| formula | symmetry | theory | real part of the dielectric function at 633 nm |
|---|---|---|---|
| Na<sub>4</sub>Mg<sub>4</sub>Pb<sub>3</sub> | Pmmm | ML-r²SCAN | 10 |
| La<sub>3</sub>Pd<sub>2</sub>Bi<sub>4</sub> | C2/m | ML-r²SCAN | 4 |
| Ca4Ti3Si5 | P-6m2 | ML-r²SCAN | 3 |
| Fe<sub>3</sub>IrN | Pm-3m | ML-r²SCAN | 4 |
| ZrFeAl | P4/nmm | ML-r²SCAN | 0 |
| Ta<sub>6</sub>Ti<sub>5</sub>B<sub>3</sub>RuRh<sub>3</sub> | Immm | ML-r²SCAN | 2 |
| Y<sub>3</sub>Au<sub>2</sub>Ge<sub>4</sub> | C2/m | ML-r²SCAN | 3 |
| La<sub>2</sub>Mn<sub>2</sub>Si<sub>2</sub>C | C2/m | ML-r²SCAN | 6 |
| LiMgCr<sub>4</sub>S<sub>8</sub> | F-43m | ML-r²SCAN | 9 |
| Ba4Ga3Ag | Pm | ML-r²SCAN | 1 |
| Hf<sub>4</sub>Zr<sub>2</sub>Al<sub>4</sub>Ag<sub>3</sub>Ru<sub>6</sub> | C2/m | ML-r²SCAN | 9 |
| ZnZr<sub>4</sub>S<sub>8</sub> | F-43m | ML-r²SCAN | 7 |
| Ca2Rh4AlSi3 | P-4m2 | ML-r²SCAN | -7 |
| Nb10SbAs2P | R3 | ML-r²SCAN | 4 |
| Ba<sub>4</sub>Tl<sub>2</sub>P | I4/mmm | ML-r²SCAN | 2 |
| Co3WZn4 | P4/mmm | ML-r²SCAN | -2 |